La2Au3InSi4 in P-4m2 by ML-DFT (r2SCAN) => bulk modulus 103 GPa